Rough figures, taken from calculations and perturbed at random

The complex formed by a substitutional La impurity at the Hf site and a substitutional La impurity at the Hf site in monoclinic hafnium oxide (P2₁/c) was studied in approximate DFT-HSE06 (remark: the host may rearrange around La_Hf–La_Hf(+1); a lower state of La_Hf–La_Hf(+1) may be missing; the host may rearrange around La_Hf(+1)), where its E_b (La_Hf× + La_Hf• -> (La_Hf-La_Hf)•, positive means attraction) equals 0.83 eV.